Estimated by a model fitted to DFT

ML-estimated DFT-HSE06 run on 4H-SiC, defect pair of beryllium incorporated on the silicon sublattice and bismuth incorporated on the carbon sublattice (BeSi–BiC) finished: binding energy Eb (EF at midgap, energy cost of separating the pair) = 2.62 eV
ML-estimated DFT-HSE06 run on alpha-GaN, defect pair of boron incorporated on the gallium sublattice and lanthanum incorporated on the gallium sublattice (BGa–LaGa) finished: binding energy Eb (B(Ga) (q = 0) + La(Ga) (q = +1) -> (B(Ga)-La(Ga)) (q = +1), energy cost of separating the pair) = 0.91 eV
ML-estimated DFT-HSE06 run on baddeleyite (ZrO2), defect pair of chlorine incorporated on the oxygen sublattice and niobium incorporated on the zirconium sublattice (ClO–NbZr) finished: binding energy Eb (Cl(O) (q = +3) + Nb(Zr) (q = +1) -> (Cl(O)-Nb(Zr)) (q = +4), energy cost of separating the pair) = -0.42 eV